Neural-network predictions for materials that may not exist (not calculations).

ML-r2SCAN+rVV10 predicts that K₂YbMgBi₂ in #115 has a bulk modulus of 22 GPa.
ML-r2SCAN gives Pd₃AsP₃Se₂ in #60 a bulk modulus of 88 GPa.
ML-r2SCAN+rVV10 predicts that ZnHfBr₆ in #163 has a bulk modulus of 17 GPa.
ML-r2SCAN+U predicts that Zn₅Fe₆Bi₄F₄₀ in #2 has a bulk modulus of 39 GPa.
ML-r2SCAN+rVV10 gives Cs₂AgSb in #63 a bulk modulus of 17 GPa.
ML-r2SCAN gives Ta₂S₂O₁₁ in #105 a bulk modulus of 77 GPa.
ML-r2SCAN gives Ni₉Ga₈Sn₈ in #216 a bulk modulus of 112 GPa.
ML-r2SCAN+U gives Sr₆CaMgIn₈O₂₄ in #38 a bulk modulus of 120 GPa.